## TaMn [Cmmm], (111) surface
ML-DFT (r2SCAN) results
work function: 4.54 eV

## Ni4(NO2)(NO3)7 [P1, triclinic]
ML-hybrid DFT (HSE06) results
predicted bandgap: 4.07 eV

## NaLiCuAsS4 [I-4, tetragonal]
ML-r²SCAN+rVV10 results
remark: without LO-TO splitting
highest Γ-point phonon frequency: 411 cm-1

## Ag9Li3BiNb3O16 [R3m, rhombohedral], neutral O monovacancy, O-rich
ML-DFT (r2SCAN) results
defect formation energy: 1.39 eV